Learned estimates of DFT results for known or invented materials (not first-principles results)

compound & space group & case & theory & E_f [eV] \\
\hline
BF2 & P2_1/c & neutral F monovacancy (V_F), at the F-rich extreme & ML-r²SCAN+U & 6.03 \\